These calculated values have been blurred a little, so none is exact

* h-BN (space group No. 194), (V$_{\mathrm{N}}$ + C$_{\mathrm{B}}$) complex: approximate hybrid DFT (HSE06) (remark: C_B–v_N can rearrange into a lower defect) E$_{CBM}$ - E(2-/0) 1.21 eV
* baddeleyite-type HfO$_2$, (La$_{\mathrm{Hf}}$ + Ba$_{\mathrm{Hf}}$) complex: approximate hybrid DFT (HSE06) (remark: the host may rearrange around Ba_Hf–La_Hf(0); the host may rearrange around Ba_Hf(0)) binding energy E$_b$ ((Ba$_{\mathrm{Hf}}$-La$_{\mathrm{Hf}}$)$^{0}$ from Ba$_{\mathrm{Hf}}^{0}$ + La$_{\mathrm{Hf}}^{0}$, energy released on pairing) 0.68 eV